Values estimated by a neural network for real and hypothetical materials

1. In6Co3Ni3SbPt (space group R-3m): ML-DFT-r2SCAN E_form -0.10 eV/atom
2. Rb3NaCeO4 (space group P21): ML-DFT-r2SCAN E_form -2.14 eV/atom
3. Zr16H12O2S (space group Fdd2): ML-r²SCAN+rVV10 E_form -0.91 eV/atom
4. GeMn3O4Zn3 (space group P21, no. 4): ML-r²SCAN+rVV10 E_form -1.29 eV/atom